ML-r2SCAN meta-GGA predicts that the Cu host with Re solute at T = 500 K has a free energy of segregation to grain boundaries of -0.26 eV. ML-r2SCAN meta-GGA gives the Rh host with Cu solute at T = 550 K a free energy of segregation to grain boundaries of -0.23 eV.